- Ba3SrO4 in Cmmm, interstitial Sr: ML-r2SCAN with HSE06 band edges (remark: further charges may be stable) (0/+) donor level above the valence band 3.42 eV
- B1 KH, substitutional neodymium impurity at the potassium site: ML-r2SCAN with HSE06 band edges (remark: further charges may be stable; 4f levels left out) (0/+) donor level above the valence band 3.54 eV